Source of all values: a machine-learned model estimating the named method's output, not calculations or measurements. Some random noise has been added.

The surrogate r2SCAN prediction for the dopant segregation energy (positive if the dopant prefers the semiconductor interior to every interface site) of an extra Ta atom between lattice sites in the interfacial region of FeB4/SiGe(001) (remark: an idealized interface) is -3.9 eV.
We consider a single W atom replacing Ge with one Mn atom in an interstitial position as its nearest neighbour in SiGe, for which the surrogate HSE06 pair binding energy (energy of the isolated neutral defects minus that of the neutral pair) is 1.8 eV.
Surrogate r2SCAN+rVV10 | Sn-ended 211 MAX-type Zr2SnC(0001) coated with Al3Sc(111), with 7.1 B atoms per square nanometre at the boundary (remark: this method has passed no lab check, and failed one on pairs that react) | relaxed separation work (lower of the values for leaving the impurity on the film or on the substrate) | 1.7 J/m2
Within surrogate r2SCAN, the interface segregation energy (referenced to the dopant inside the semiconductor, negative if the best interface site attracts it) for the amorphous In0.9P0.1O1.6/Si(001) interface with interstitial H (remark: an idealized interface; a learned potential made the glass) comes to about -1.5 eV.
Entry for a cluster of four S substituted next to a vacancy in Ge (Fd-3m) with interstitial B attached: surrogate HSE06 interstitial binding energy (relative to the existing neutral cluster and a distant neutral interstitial, positive if bound) = about 3.6 eV.
In the case of the Ni(001)/fluorite-type SrF2(111) boundary decorated with 7.0e14 Mg atoms per square centimetre (remark: this method failed a lab check: a work of adhesion's change between two substrates), the relaxed film-substrate work of separation from surrogate r2SCAN+rVV10 is 1.1 J/m2.
Checked the surrogate HSE06 sequential binding energy (energy with which the preformed neutral cluster holds one further neutral interstitial) for the complex formed when interstitial N joins a vacant site bordered by one Se in substitutional positions in Si (Fd-3m) and got about 4.32 eV.
The pair binding energy for WS2 (P63/mmc) containing the Ni interstitial and Sb substituting for S as nearest neighbours (remark: all defects neutral), according to surrogate HSE06, is 0.8 eV.
In this work, the total complex binding energy (summed formation energies of the neutral constituents minus that of the neutral cluster) for the dopant-decorated vacancy NGaV in silicon at the surrogate HSE06 level is about 3.7 eV.
For a system consisting of a single Pd interstitial at the interface that Ge(110) forms with MoSi2 (remark: an idealized interface), the surrogate r2SCAN bulk-to-interface transfer energy (dopant energy at the best interface site minus that in the semiconductor) is -1.0 eV.
The surrogate r2SCAN prediction for the minimum segregation energy (interface minus semiconductor interior, at the most favourable site) of the Sb_Si substitutional defect at the Na/Si(110) interface (remark: an idealized interface) is -1.8 eV.
In the case of one Li atom in an interstitial position immediately neighbouring Ag at an interstitial site in crystalline InGaZnO4, with Ga and Zn ordered in rows, the pair stabilization energy (energy saved by combining two neutral defects into a neutral complex) from surrogate HSE06 is 0.6 eV.
For Ru(0001) on Ni2B(101) (CuAl2 structure) with H at a dose of 4.7e14 cm^-2 trapped beneath the film (remark: this method has passed no lab check, and failed one on pairs that react), the surrogate r2SCAN+rVV10 relaxed interfacial work of separation is 4.3 J/m².
If surrogate HSE06 is used for Sc at a site normally held by Si with N on the O sublattice as its nearest neighbour in SiO2, the resulting binding energy (energy released when two neutral defects form a neutral pair) is about 0.54 eV.
In this work, the relaxed separation work (lower of the values for leaving the impurity on the film or on the substrate) for the interface between Rh(001) and baddeleyite-type HfO2(-111) containing a sheet density of 1.1e15 N atoms per cm² (remark: this method failed a lab check: a work of adhesion's change between two substrates) at the surrogate r2SCAN+rVV10 level is 1.24 J/m2.
The neutral-pair binding energy obtained with surrogate HSE06 for an interstitial Ti atom paired with a single Te atom replacing O at nearest-neighbour distance in TiO2 (P42/mnm) is -0.9 eV.
Applied to the nearest-neighbour configuration of In on the Ge sublattice and Cd occupying one Si site in SiGe (F-43m), surrogate HSE06 gives the binding energy (cost of moving the two defects far apart, all species neutral) as about 0.1 eV.
